# Estimates from a network trained on simulations for materials that may not exist (not calculations)

Within ML-r²SCAN and r²SCAN+rVV10, NbOCl2 (C2/m) is found to have a static permittivity of 13.9.

Within ML-r²SCAN+U, Mn12Zn4Fe4SiS3O32 (Imm2) is found to have a static permittivity of 11.4.

Within ML-r²SCAN and r²SCAN+rVV10, TbH₂Cl (R3̄m, #166) is found to have a static permittivity of 10.4.

Within ML-r²SCAN, with HSE06's ε∞, Y₃La₅O₁₂ (I2₁2₁2₁, #24) is found to have a static permittivity of 15.6.

Sr₃B₂S₆ (R3̄c, #167) was studied in ML-r2SCAN meta-GGA, where its static permittivity equals 9.4.

danburite (CaSi₂B₂O₈) was studied in ML-r2SCAN meta-GGA, where its static permittivity equals 6.7.

Sn₂Na₆S₇ (C2/c, #15) was studied in ML-r2SCAN meta-GGA, where its static permittivity equals 9.9.

Al₃Li₄Ge₃O₁₂Cl sodalite was studied in ML-r2SCAN meta-GGA, where its static permittivity equals 5.21.

SrPtGeO6 (P-31c) was studied in ML-HSE06 hybrid DFT, where its static permittivity equals 16.6.

Within ML-PBE0, W₂O₉B₂ (R32, #155) is found to have a static permittivity of 18.4.

Within ML-HSE06 hybrid DFT, Lu₂GeO₅ (Cmcm, #63) is found to have a static permittivity of 11.6.

NaBS₂O₈ (P4/ncc, #130) was studied in ML-r2SCAN meta-GGA, where its static permittivity equals 5.47.